Output of a DFT surrogate for known or invented materials:

[ML-r2SCAN meta-GGA] Li3Ge [Fm-3m], (210) slab: work function = 3.15 eV